# Values estimated by a neural network for real and hypothetical materials (not calculations)

When LiMgInSe3 [Cm, no. 8] (at T = 300 K) is calculated with ML-r2SCAN+rVV10, the four phonon percent of heat carrying phonons scattering is 17.0.